Rough figures, taken from calculations and perturbed at random.

The n-type Schottky barrier height that approximate r2SCAN with HSE06 band edges assigns to the ErAs–diamond(111) interface (remark: this method failed its lab check; 4f levels left out) is about 4.2 eV.
The table lists the approximate HSE06 binding energy (positive if bound) for neutral defects for a defect pair of fluorine at an interstitial site and fluorine at an interstitial site (Fᵢ–Fᵢ) in diamond-cubic germanium (Fd3̄m, no. 227) as about 0.6 eV.
Entry for a defect pair of substitutional fluorine on the oxygen site and an oxygen vacancy (FO–VO) in C-type scandium oxide: approximate HSE06 binding energy (positive if bound) for F_O× + V_O× → (F_O–V_O)× = about 0.49 eV.
For a defect pair of substitutional carbon on the oxygen site and substitutional magnesium on the aluminum site (CO–MgAl) in α-alumina (R3̄c, no. 167), approximate r2SCAN gives the acceptor ionization energy (0/−1) as about 2.6 eV.
What does approximate r2SCAN give for the solute segregation energy at the strongest trapping site of the Ba impurity in Ag at T = 750 K? -1.2 eV.
For monolayer SnS on Sb(0001), approximate r2SCAN+rVV10 gives the Wad (unrelaxed) as about 0.58 J/m2.
The grain boundary segregation free energy obtained with approximate r2SCAN for the Re impurity in Cu at T = 650 K is -0.3 eV.
The approximate r2SCAN number for the impurity segregation energy (interface minus bulk Si₀.₇₅Ge₀.₂₅) of interstitial Na at the Si₀.₇₅Ge₀.₂₅/Si(110) interface (sheet concentration of 0.6×10¹⁴ atoms/cm²) (remark: the alloy is an ordered stand-in) is 0.02 eV.
In this work, the binding energy (positive if bound) for Hf_Zr× + Hf_Zr× → (Hf_Zr–Hf_Zr)× for Hf on Zr's site next to Hf on Zr's site in monoclinic ZrO2 (P21/c) at the approximate PBE0 level is 0.32 eV.
We consider a defect pair of substitutional germanium on the silicon site and substitutional oxygen on the nitrogen site (GeSi–ON) in beta-silicon nitride (P6₃/m, no. 176), for which the approximate HSE06 metastable acceptor ionization energy (0/−1) is about 2.58 eV.
[approximate r2SCAN] The impurity segregation energy (interface minus bulk In₀.₅Al₀.₅P) for Mg in place of Al, Ga or In at the interface of In0.5Al0.5P on In0.5Ga0.5P(001) (1.55×10¹⁴ per cm²) is -0.08 eV.
For a defect pair of substitutional carbon on the oxygen site and substitutional magnesium on the hafnium site (CO–MgHf) in monoclinic ordered Hf₀.₅Zr₀.₅O₂ (Pc, no. 7, ordered alloy) (remark: the host may rearrange around C_O–Mg_Hf(+4); C_O–Mg_Hf(+4) may not be converged), the transition level (+4/+2) above Ev at the approximate PBE0 level of theory is 3.07 eV.
